# Estimates from a network trained on simulations for known or invented materials (not calculations)

Calculations on InPaO4 (P2/c) (at 300 K) with ML-r2SCAN+U yield a monoisotopic lattice thermal conductivity of 8.5 W/mK.
With ML-HSE06 + spin-orbit coupling, we obtain for the Cd0.8125Zn0.1875Se/In0.4375Ga0.5625As0.9375Sb0.0625 interface, pseudomorphic on AlAs(001) (remark: this method failed a lab check) a VBO (Zn0.1875Cd0.8125Se relative to In0.4375Ga0.5625As0.9375Sb0.0625) of -0.90 eV.
With ML-r2SCAN with HSE06 band edges, we obtain for the SiGe(110)–NbPt2 interface (remark: this method failed a lab check) an n-SBH of 0.79 eV.
With ML-r2SCAN, we obtain for O and Cu on each other's sites in CuO5 (C2/m) (charge: 0) an antisite pair formation energy (nearby sites) of 2.14 eV.